Formula; Space group; Case; Theory; Remark; E_vac − E_VBM [eV]
monoclinic CaP₂N₄; Cc; (010)-oriented surface, from the bulk band edges; ML-HSE06; -; 6.3
monoclinic Ca₃Al₂N₄; P2₁/c; (010)-oriented surface, from the bulk band edges; ML-HSE06; -; 4.0
monoclinic Ca₃RuO₅; Cc; (010)-oriented surface, from the bulk band edges; ML-r2SCAN; -; 3.7
orthorhombic Mg₂ZnO₃; Fdd2; (010)-oriented surface, from the bulk band edges; ML-r2SCAN; -; 6.0
(NH4)2Pt(C2O4)2·2H2O; P21/c; (010) surface, from the bulk band edges; ML-HSE06; -; 6.9
NaTmSiS4; P212121; (010) surface, from the bulk band edges; ML-HSE06; 4f levels left out; 7.2
trigonal NiIrF₆; P-31c; (0001)-oriented surface, from the bulk band edges; ML-HSE06; -; 9.7
TiAs2O7; Pa-3; (100) surface, from the bulk band edges; ML-HSE06; -; 10.8
NaUP3O11; P21/c; (011) surface, from the bulk band edges; ML-HSE06; -; 9.6
antifluorite Be₂C; -; (110)-oriented surface, from the bulk band edges; ML-HSE06; -; 4.8
tetragonal HfGeO₄; I4₁/amd; (100)-oriented surface, from the bulk band edges; ML-r2SCAN; -; 8.4
orthorhombic Tl₂In₂Se₅O₅; P2₁2₁2₁; (001)-oriented surface, from the bulk band edges; ML-HSE06; -; 5.8